KBS4O14 (Cc), O migration by the vacancy mechanism, charge: -2, path: the easiest; ML-HSE06 on a learned potential's paths; Em 0.7 eV
Pt3Sn(111) on W-ended W2B(001) (CuAl2 structure); ML-r2SCAN+rVV10 (remark: this method failed a lab check); reversible work per unit area to separate the interface into two free surfaces 4.8 J/m2
Mn2VO5 (Pnma), F on O's site, in the growth that favours it most; ML-r2SCAN with HSE06 band edges (remark: further charges may be stable); E_form (EF at midgap) 0.1 eV
Sc₄Mg₅In (021) (C2/m, #12); ML-r²SCAN; vacuum work function 3.5 eV
NaCoS2 (P-3m1); ML-r²SCAN; valence-band hole effective mass 2.4 m_0
amorphous Al40Zr35Sn25 oxide; ML-r²SCAN (remark: a learned potential made the glass); dielectric constant κ (static) 15
ZrIrPt (Pnma), (210) surface; ML-r²SCAN; surface energy σ 1.9 J/m2
In0.5Ga0.5As0.9375Sb0.0625/In0.4375Ga0.5625As0.3125P0.6875 on InP(001); ML-HSE06 + spin-orbit coupling (remark: this method failed a lab check); valence-band edge of the first layer above that of the second layer 0.2 eV